# Approximate values from a learned model for materials that may not exist

Compound & Space group & Case & Functional & Remark & Result \\
\hline
amorphous Bi$_{2}$O$_{3}$-SrO (molar ratio 66.7:33.3) & - & - & ML-r2SCAN+rVV10 & a learned potential made the glass & Young's modulus 37.9 GPa \\
monoclinic Zr$_{3}$Ta$_{3}$S$_{4}$ & C2 & (100)-oriented surface & ML-r2SCAN+D4 & - & work function 3.95 eV \\
rhombohedral MgAlFeCuO$_{4}$ & R$\bar{3}$m & - & ML-r2SCAN+U & - & electron effective mass 1.27 m_e \\
amorphous Si56Al22Y22 oxide & - & - & ML-r2SCAN & a learned potential made the glass & formation energy -3.15 eV/atom \\